formula & functional & remark & predicted Tauc band gap [eV] \\
\hline
amorphous Si54Te14Se32 & ML-r2SCAN with HSE06's shift & a learned potential made the glass; this method failed a lab check & 1.58 \\